ML-r²SCAN+rVV10 gives amorphous Ta70Zn23Co7 oxide (remark: a learned potential made the glass) a density ρ of 7.36 g/cm3.
ML-DFT-HSE06 predicts that YBi7Ge6O24 [R3] has an ε_inf of 4.19.
ML-DFT-r2SCAN predicts that BaMg2O3 [P-3m1] (at 300 K) has a lattice thermal conductivity κ_l in the absence of isotopic disorder of 3.5 W/mK.
ML-DFT-r2SCAN gives YFe4Zn [F-43m] a plasma frequency of 3.39 eV.